Crystal & Symmetry & Theory & Result \\
\hline
GeH$_{3}$Cl$_{3}$Sr & Pnma & ML-r2SCAN+rVV10 & density ρ 2.84 g cm⁻³ \\
Na$_{3}$Au$_{3}$Sb$_{2}$ & R$\bar{3}$m & ML-r2SCAN shifted to the HSE06 gap & birefringence in the long-wavelength limit 0.54 \\
SrNb$_{5}$In$_{6}$ & P2/m & ML-DFT (r2SCAN) & elastic constant C$_{33}$ 140 GPa \\
VPd$_{5}$Ni$_{5}$ & P1 & ML-DFT (r2SCAN) & binding energy per atom relative to free atoms (SOC included) 4.45 eV per atom \\